Neither calculated nor measured, every value below is a machine-learned model's estimate of what the named method would find. Some random noise has been added.

Applied to an interface between Li and Si(111) containing substitutional As on the Si site (remark: an idealized interface), estimated r2SCAN gives the segregation energy (dopant energy at the best interface site minus that inside the semiconductor) as about -0.7 eV.
Based on estimated HSE06, the defect-pair binding energy (all species neutral, positive for attraction) for a single Ag interstitial in the first coordination shell of Na at a site normally held by Ce in CeO2 (Fm-3m) is estimated at about 3.4 eV.
Modelling a single Mg atom replacing B paired with one N atom in place of a host As atom at nearest-neighbour distance in BAs (F-43m) with estimated HSE06, one finds that the pair stabilization energy (energy saved by combining two neutral defects into a neutral complex) is 2.5 eV.
In estimated r2SCAN, the work of separation (relaxed separated slabs minus the joined interface, per unit area, with the impurity on its preferred side) associated with a film of TiN(001) on LaAlO3(11-20) (rhombohedral perovskite structure) with Cl impurities at 3.7e14 cm⁻² at the interface (remark: not checked against measurements) is 0.5 J/m2.
For the neutral-state binding energy of SiGe, ordered as zinc blende (the real alloy is random) with one vanadium atom in place of a host Ge atom sitting right next to one Ba atom in place of a host Ge atom, estimated HSE06 yields 1.55 eV.
Within estimated r2SCAN, the energy of segregation (dopant at the optimal interface site minus dopant in the semiconductor) for YAs on Si(001) with As on the Si sublattice at the interface (remark: an idealized interface) comes to about -0.7 eV.
Using estimated r2SCAN, we find that the segregation energy (energy change on moving the dopant from inside the semiconductor to its most stable interface site) for substitutional Zn on the Si site at the plane of contact between PdGe (MnP type) and Si(111) (remark: an idealized interface) is -2.16 eV.
For the TiPt3/Si(110) heterointerface hosting an interstitial Ti atom (remark: an idealized interface), estimated r2SCAN gives the interface segregation energy (lowest-energy interface site minus semiconductor bulk site) as -2.2 eV.
System: Na at an interstitial site at the junction of CaGe2 and Si(111) (remark: an idealized interface); functional: estimated r2SCAN; interface segregation energy (referenced to the dopant inside the semiconductor, negative if the best interface site attracts it): about -0.27 eV.
Entry for the NbB (relaxed from COD 1511254)/Si(001) heterointerface hosting N at a site normally held by Si (remark: an idealized interface): estimated r2SCAN best-site segregation energy (interface minus semiconductor interior) = about -2.6 eV.
